Estimates, from a fitted model

For each compound: ML-estimated enthalpy of formation from the elements [eV/atom]; ML-estimated Young's modulus [gigapascals]
Sr2Y6Ta2Pd3O19 -3.09 191
P0.97O0.03 -0.06 39.6
AlTe3HO8 -1.57 75
BiNa3O3 -1.56 56
Yb2Te3 -1.46 53
Na2SnBr4 -1.35 21.0
cubic AsI (Pm-3m, cubic) -0.08 28.0
SrWO3 -2.58 220
Nd3ReO8 -3.12 163
Te3Ni4 -0.24 93
Y2Ag17 -0.14 80
K3FeF6 -2.91 43.4
CsGdCl4 -2.57 24.9
SiAl2 0.00 91
Pb3Pd2 -0.29 62
Mg3SO6 -2.64 131
CoNa2SO5 -1.83 64
Y2ScTaO7 -3.74 225
TmS2 (thulium disulfide) -1.92 119
O13Ge4 -1.06 56
Cr2Cl3 -1.24 33.0
NaFe2Cu2SnS6 -0.64 58
LuSBr -2.24 43.5
ZnSb2 -0.12 63